Estimated by a model fitted to DFT

alpha-Al2O3 (R-3c), Ta on Al's site next to interstitial Cu | estimated HSE06 hybrid DFT (remark: shallow levels aren't counted) | charge-state transition level (3+/4+) referenced to the VBM: 1.89 eV
rutile germanium dioxide (P4_2/mnm), N substitutional on O neighboring a Nb substitutional on Ge | surrogate HSE06 hybrid DFT | binding energy Eb (positive = bound) for N_O (q = -1) + Nb_Ge (q = +1) ⇌ (N_O-Nb_Ge) (q = 0): 0.71 eV
carbon (Fd-3m), As on a lattice site neighboring Cr on a lattice site | ML-estimated HSE06 hybrid DFT | binding energy Eb (positive = bound) for As_C (q = +1) + Cr_C (q = 0) ⇌ (As_C-Cr_C) (q = +1): -0.36 eV
silicon, Cu interstitial neighboring a N interstitial | ML-HSE06 hybrid DFT | binding energy Eb (positive = bound) for Cu_i (q = +1) + N_i (q = +1) ⇌ (Cu_i-N_i) (q = +2): 0.27 eV
hexagonal lanthanum oxide (P-3m1), Sr substitutional on La neighboring a Cu interstitial | ML-estimated HSE06 hybrid DFT | binding energy Eb (positive = bound) for Sr_La (q = -1) + Cu_i (q = +2) ⇌ (Sr_La-Cu_i) (q = +1): 0.48 eV
magnesium oxide, vacancy-assisted diffusion of substitutional Ge on Mg sites, q=0 | estimated HSE06 hybrid DFT | migration barrier: 2.57 eV
wurtzite AlN (P63mc), Mo on Al's site next to interstitial H | ML-HSE06 hybrid DFT | binding energy Eb (positive = bound) for neutral defects: 2.55 eV
monoclinic HfO2 (P21/c), I on O's site next to Ti on Hf's site | estimated HSE06 hybrid DFT | binding energy Eb (positive = bound) for I_O (q = +3) + Ti_Hf (q = 0) ⇌ (I_O-Ti_Hf) (q = +3): 1.11 eV
bixbyite In2O3 (Ia-3), interstitial Cr next to interstitial Mn | ML-HSE06 hybrid DFT (remark: shallow levels aren't counted) | charge-state transition level (4+/5+) referenced to the VBM: 0.92 eV
monoclinic zirconia, Ba substitutional on Zr neighboring an Y substitutional on Zr | ML-HSE06 hybrid DFT | binding energy Eb (positive = bound) for Fermi energy at mid-gap: -0.25 eV
Si2N2O (Cmc21), Pt migration by the interstitial mechanism, orthorhombic, charge +2 | ML-predicted r2SCAN meta-GGA | migration barrier: 0.91 eV
zinc-blende boron arsenide, Na substitutional on B neighboring a Zr substitutional on B | ML-predicted HSE06 hybrid DFT | binding energy Eb (positive = bound) for Na_B (q = -1) + Zr_B (q = +1) ⇌ (Na_B-Zr_B) (q = 0): 0.77 eV
IGZO (P2/m), Ag substitutional on In neighboring a F substitutional on O, compositionally ordered alloy | ML-estimated HSE06 hybrid DFT | binding energy Eb (positive = bound) for Ag_In (q = -1) + F_O (q = +1) ⇌ (Ag_In-F_O) (q = 0): 0.84 eV
2H-tungsten diselenide (P6_3/mmc), Fe substitutional on W neighboring an O substitutional on Se | ML-predicted HSE06 hybrid DFT | binding energy Eb (positive = bound) for Fe_W (q = -2) + O_Se (q = 0) ⇌ (Fe_W-O_Se) (q = -2): 0.12 eV
gallium antimonide, vacancy-assisted diffusion of substitutional Cu on Ga sites, q=+1 | ML-predicted r2SCAN meta-GGA | migration barrier: 1.26 eV
3C-SiC (F-43m), Sn on C's site next to interstitial Na | estimated HSE06 hybrid DFT | binding energy Eb (positive = bound) for Sn_C (q = 0) + Na_i (q = +1) ⇌ (Sn_C-Na_i) (q = +1): 0.41 eV